Properties predicted by machine learning for real and hypothetical materials:

ML-r²SCAN with HSE06 band edges run on AgZn2GaSe4 (space group I-42m), Pd on Ag's site, in the growth that favours it most (remark: further charges may be stable) finished: formation energy with the Fermi level at midgap = 0.98 eV
ML-r²SCAN with HSE06 band edges run on cubic Cd3BeS4 (space group P-43m), Bi_S defect, at the allowed chemical potentials that minimize its formation energy (remark: further charges may be stable) finished: formation energy with the Fermi level at midgap = 1.95 eV
ML-r²SCAN with HSE06 band edges run on orthorhombic ZnWO3Cl2 (space group Cmcm), N_O defect, at the allowed chemical potentials that minimize its formation energy (remark: further charges may be stable) finished: formation energy with the Fermi level at midgap = 2.53 eV
ML-r²SCAN+rVV10 with HSE06 band edges run on cubic ordered Hg0.75Zn0.25S (space group P-43m), H_i defect, at the allowed chemical potentials that minimize its formation energy (remark: further charges may be stable) finished: formation energy with the Fermi level at midgap = 0.65 eV